ML-DFT (r2SCAN) gives a (2 0 1)-oriented surface of WFe intermetallic (No. 123) a vacuum work function of 4.3 eV. ML-r2SCAN+rVV10 gives pyroxene-type BiGaO3(010) on orthorhombic barium cerate (010) (remark: this method failed a lab check) a work of separation W_sep of 1.2 J m-2. ML-r2SCAN+rVV10 predicts that 1L-BiOBr on a copper(100) electrode has an energy per unit area to separate the interface into unrelaxed slabs of 0.5 J m-2. ML-r2SCAN+U predicts that Pb2HfSO6 (No. 122) (remark: without LO-TO splitting) has a highest-frequency Γ mode without LO–TO splitting of 1022 1/cm. ML-HSE06 + SOC gives the In0.25Al0.125Ga0.625As–HgMgS (Hg content 12.5%) heterointerface (substrate: InP(001)) (remark: this method failed a lab check) a VBO (In0.25Al0.125Ga0.625As relative to Hg0.125Mg0.875S) of 1.9 eV. ML-r2SCAN with HSE06 band edges predicts that interstitial H in WO3 (P-1) (remark: further charges may be stable) has a transition level ε(1+/0) measured from the VBM of 3.0 eV. ML-DFT (r2SCAN) gives cesium lead fluoride (CsPbF5) (No. 74) a formation energy from the elements of -2.5 eV per atom. ML-r2SCAN with HSE06 band edges gives Ru on Ca's site in Ca3Si4Bi4P2 (P213) (remark: further charges may be stable) a transition level ε(1+/0) measured from the VBM of 0.3 eV. ML-DFT (r2SCAN) predicts that LiZnAlGeP2S2 (No. 3) has a Tr(κ_L)/3 of the isotopically pure material at 300 K (BTE, r2SCAN functional) of 18 W m⁻¹ K⁻¹. ML-DFT (r2SCAN) gives Se2Pd3Zn (Pmm2) a formation energy from the elements of -0.4 eV per atom. ML-DFT (r2SCAN) gives CuSbSe2 (No. 62) a Tr(κ_L)/3 of the isotopically pure material at 300 K (BTE, r2SCAN functional) of 1.8 W m⁻¹ K⁻¹. ML-HSE06 + SOC predicts that the In0.9375Ga0.0625As0.5625Sb0.4375–AlGaSb (Al content 18.75%) heterointerface (substrate: GaSb(001)) (remark: this method failed a lab check) has a VBO (In0.9375Ga0.0625As0.5625Sb0.4375 relative to Al0.1875Ga0.8125Sb) of -0.1 eV. ML-r2SCAN with hybrid band edges gives an amorphous SbPrO3/InGaAs2 gate stack (remark: a learned potential made the glass; this method failed a lab check; 4f levels left out) a ΔE_c (SbPrO3 minus InGaAs2) of 2.0 eV. ML-r2SCAN+rVV10 with HSE06 band edges gives rhombohedral La4Ti3O12(0001) contacted by hexagonal niobium gallium carbide (0001) (remark: this method failed a lab check) a Φ_Bn of 0.3 eV. ML-hybrid DFT (HSE06) predicts that KAsTe (No. 202) has a predicted bandgap of 1.6 eV. ML-DFT (r2SCAN) gives Ge2B2O7 (No. 12) a m_h* of 2.6 m0.